# Learned estimates of DFT results for known or invented materials (not simulated directly)

ML-r2SCAN run on Cd5InTe6 [P3m1] finished: formation enthalpy = -0.5 eV per atom
ML-r²SCAN+rVV10 run on Na(110) on Sn-ended CaSnO3(010) (orthorhombic perovskite structure) (remark: this method failed a lab check) finished: separation work = 1.6 J m⁻²